Estimates, from a fitted model

Table. ML-estimated volume per atom V₀ [Å³].
LuK2Si4ClO10 is 15.60
ScLiBa2S4 is 24.6
MoH6C2S2ClO is 13.00
ZrO0.33Se1.67 is 22.6
CsAlLaP2HO9 is 13.84
Na3GaP3NO9 is 12.49
Hf9H10SN2 is 10.73
HgNaSb is 27.3
ZnAuDy is 20.4
NiAgSm is 19.53
BaSb is 41.2
Zr2Mg2C6O9 is 12.20
Al9Rb4S9 is 25.3
Ba2S5Sb2 is 28.0
MnTeMoO6 is 13.60
SmGa2Br8 is 33.3
Sr3Si2B6O16 is 10.53
TcTe3Br5 is 31.8
Fe2Mg3Ba3P3Cl9 is 25.0
GdAu0.3C0.7Sn is 21.0
Ni2GaAl is 11.95
Bi7La21Ti8B12 is 24.4
Na2CuH10Br2N2O2 is 12.19
Sm2Ge2N is 19.84